Estimated by a model fitted to DFT

## baddeleyite-type HfO2, Li_{Hf}–H_{i} complex
ML-predicted DFT-HSE06 results
complex binding energy (Fermi energy at mid-gap, energy cost of separating the pair): 1.64 eV